Predictions of a model fitted to DFT (not first-principles results)

Task: estimate the ML-r²SCAN result for Ba2GeSn6 (#38).
Answer: imaginary part of the interband dielectric function at 0.5 eV 59

Task: estimate the ML-r²SCAN result for Ti2Ga2PdRu (#189).
Answer: imaginary part of the interband dielectric function at 0.5 eV 44.9

Task: estimate the ML-r²SCAN result for MgZr4Cu5 (#123).
Answer: imaginary part of the interband dielectric function at 0.5 eV 89

Q: What does ML-r²SCAN give for Y3Pd3IrCuAl (P-6)?
A: The imaginary part of the interband dielectric function at 0.5 eV is 76.

Task: estimate the ML-r²SCAN result for ordered Hf1.5Ti0.5O3 (#35).
Answer: imaginary part of the interband dielectric function at 0.5 eV 6.8

Task: estimate the ML-r²SCAN result for Nb2Ru5Te (#55).
Answer: imaginary part of the interband dielectric function at 0.5 eV 48

Q: What does ML-r²SCAN give for Sc2HfP3 (C2/m)?
A: The imaginary part of the interband dielectric function at 0.5 eV is 7.8.

Task: estimate the ML-r²SCAN result for Ti4Mn3Rh (#47).
Answer: imaginary part of the interband dielectric function at 0.5 eV 61